# ML estimates for possibly hypothetical materials (not simulated directly)

compound & method & remark & work of separation per unit area [J/m²] \\
\hline
cadmium tin arsenide (100)/copper (111) stack, coincidence cell 3 & ML-r2SCAN+rVV10 & this method failed a lab check & 1.75 \\
palladium monosilicide (011)/lead zirconate (100) stack & ML-r2SCAN+rVV10 & this method failed a lab check & 1.16 \\
cadmium bromide (0001) [4H polytype]/barium aluminate (0001) stack & ML-r2SCAN+rVV10 & this method failed a lab check & 0.27 \\
Cmcm HfGe2(010) on I-42d CuGaSe2(110) & ML-r2SCAN+rVV10 & this method failed a lab check & 1.58 \\
rock-salt niobium nitride (100)/magnesium antimonide (10-11) stack & ML-r2SCAN+rVV10 & this method failed a lab check & 0.96 \\
6H silicon carbide (0001)B/ruthenium (10-10) stack & ML-r2SCAN+rVV10 & this method failed a lab check & 4.90 \\
hafnium tritelluride (001)/copper germanide (001) stack & ML-r2SCAN+rVV10 & this method failed a lab check & 0.76 \\
cubic gallium nitride (110)/manganese selenide (100) stack & ML-r2SCAN+rVV10 & this method failed a lab check & 1.44 \\
Cmcm FeAl6(100) on P213 RuSi(110) & ML-r2SCAN+rVV10 & this method failed a lab check & 3.32 \\
germanium difluoride (101)/lanthanum lutetium oxide (100) stack & ML-r2SCAN+rVV10 & this method failed a lab check & 1.35 \\
TiIr$_3$ (100)/La$_2$Pd$_2$O$_5$ (111) stack & ML-r2SCAN+rVV10 & this method failed a lab check & 3.06 \\
KAs (001)/HfRu (100) stack & ML-r2SCAN+rVV10 & this method failed a lab check & 1.39 \\
β-Co (100)/tin selenide (111) (Cmcm) stack & ML-r2SCAN+rVV10 & this method failed a lab check & 1.83 \\
Co$_2$MnSi (111)/beryllium selenide (110) stack & ML-r2SCAN+rVV10 & this method failed a lab check & 1.67 \\
Cmcm YGe(001) on P21/c SrNb2O6(010) & ML-r2SCAN+rVV10 & this method failed a lab check & 1.34 \\
Fd-3m LaRh2(111) on P6/mmm ThNi2(10-11) & ML-r2SCAN+rVV10 & this method failed a lab check & 2.88 \\
Fm-3m Ag(111) on P212121 BaGeO3(001) & ML-r2SCAN+rVV10 & this method failed a lab check & 0.59 \\
KAgO (110)/tetragonal calcium orthostannate (001) stack & ML-r2SCAN+rVV10 & this method failed a lab check & 0.72 \\
copper (100)/KNdTe$_2$ (0001) stack & ML-r2SCAN+rVV10 & this method failed a lab check & 0.34 \\
Pm (0001)/tungsten disulfide (0001) stack & ML-r2SCAN+rVV10 & this method failed a lab check & 1.37 \\
potassium iodide (110)/aluminum nitride (10-10) stack & ML-r2SCAN+rVV10 & this method failed a lab check & 0.55 \\
yttrium diboride (10-11)/ferroelectric orthorhombic hafnium oxide (110) stack & ML-r2SCAN+rVV10 & this method failed a lab check & 2.14 \\
F-43m NiMnSb(111) on F-43m ZnTe(111)A, fit 3 & ML-r2SCAN+rVV10 & this method failed a lab check & 1.60 \\
barium selenide (100)/Rb$_2$PaF$_7$ (20-1) stack & ML-r2SCAN+rVV10 & this method failed a lab check & 0.42 \\